Predictions of a model fitted to DFT for known or invented materials

## Ba2HfSe4(11-20) surface (space group R-3m), from the bulk band edges
ML-HSE06 results
ionization energy: 4.96 eV

## KNb0.25Ta0.75O3/Ba0.5Ca0.5Hf0.75Ge0.25O3 on PbHf0.25Sn0.75O3(001)
an ML model of a dielectric-dependent hybrid + spin-orbit coupling results
remark: this method failed a lab check
valence-band edge of KTa0.75Nb0.25O3 above that of Ba0.5Ca0.5Hf0.75Ge0.25O3: 0.44 eV

## SrGeO3/LaGa0.75Al0.25O3 on NdScO3(001)
an ML model of a dielectric-dependent hybrid + spin-orbit coupling results
remark: this method failed a lab check
conduction-band edge of LaAl0.25Ga0.75O3 above that of SrGeO3: 3.28 eV

## Zn2GeO5 (space group Imm2)
ML-r²SCAN results
r2SCAN-BTE orientationally averaged lattice thermal conductivity at 300 K in the isotopically pure limit: 4.8 W/(m·K)

## C6H6SnN4O2 (space group P21/c)
ML-r2SCAN+rVV10 results
hole effective mass: 4.2 m_0

## alpha-elemental chromium, dilute-limit Ga incorporation
ML-r²SCAN results
dissolution energy from the elemental solute: -0.15 eV

## dirubidium chromate(101) surface (space group Pnma), from the bulk band edges
ML-HSE06 results
ionization energy: 7.07 eV

## Tl3Sc3PaS8 (space group R-3m)
ML-r2SCAN+rVV10 results
average electron effective mass: 1.21 m_0

## SrSnO3/BiInO3 on BaSn0.5Ti0.5O3(001)
an ML model of a dielectric-dependent hybrid + spin-orbit coupling results
remark: this method failed a lab check
valence-band edge of SrSnO3 above that of BiInO3: -1.41 eV

## Fm-3m Li2O(111) on Pm-3m LaAlO3(110)
ML-r2SCAN+rVV10 with HSE06 band edges results
valence-band edge of Li2O above that of LaAlO3: 1.64 eV

## EuTe2P2 (space group I4/mmm), Eu and Te on each other's sites, charge: 0
ML-r²SCAN results
formation energy of a close antisite pair: 2.64 eV

## V2AlC contact to CdTe(001)
ML-r²SCAN results
energy per unit interface area: 0.71 J/m2